tetragonal W₆MoSn₂Fe₃ [No. 123] by ML-r²SCAN → absorption of a small sphere in water (700 to 1350 nm) 3.50 μm²/μm³